Estimates, from a fitted model

ML-estimated energy gap [eV]:
praseodymium lutetium oxide (Pr1.9Lu0.1O3) 4.13
Ba3.88Sr0.12As2.6 0.96
silver titanium oxide (Ag2Ti6O13) 2.74
Na5Sb3IrS6O24 2.93
Cs2Sn0.98In0.02I5.95 1.26
Rb3LiW2O8 5.52
MgS0.92Te0.08 4.57
ZnGe0.92Sn0.08P2 1.96